Compound; Method; Remark; W_sep [J/m²]
BiPO4 (10-10) on Cr5B3 (001); ML-r2SCAN+rVV10; this method failed a lab check; 2.52
RbCl (100) on Te (10-10); ML-r2SCAN+rVV10; this method failed a lab check; 0.20
RuO2 (110) on Ge (100); ML-r2SCAN+rVV10; this method failed a lab check; 2.00
Ba2ZrO4 (001) on LaCuOSe (100); ML-r2SCAN+rVV10; this method failed a lab check; 0.91
Cu (100) on MgTe2O5 (010); ML-r2SCAN+rVV10; this method failed a lab check; 0.86
NbRu (111) on LaMg3 (111); ML-r2SCAN+rVV10; this method failed a lab check; 3.41
R-3m PdCoO2(01-15) on P63/mmc Sn(0001); ML-r2SCAN+rVV10; this method failed a lab check; 2.25
Pnma Ni2Si(101) on Fd-3m C(100); ML-r2SCAN+rVV10; this method failed a lab check; 4.11
La2Zr2O7 (110) on TaON (100); ML-r2SCAN+rVV10; this method failed a lab check; 1.05
NdZn (110) on BaSe (100); ML-r2SCAN+rVV10; this method failed a lab check; 0.76
PtSe2 (0001) on InN (10-10); ML-r2SCAN+rVV10; this method failed a lab check; 0.68
ZnAl2Se4 (100) on TaON (100); ML-r2SCAN+rVV10; this method failed a lab check; 0.56
Zn3P2 (100) on GeAsSe (001); ML-r2SCAN+rVV10; this method failed a lab check; 0.34
Fm-3m SrF2(111) on F-43m AlP(110); ML-r2SCAN+rVV10; this method failed a lab check; 1.08
CaSe (100) on La2TiO5 (100); ML-r2SCAN+rVV10; this method failed a lab check; 0.97
PdGe (111) on t-ZrO2 (101); ML-r2SCAN+rVV10; this method failed a lab check; 0.93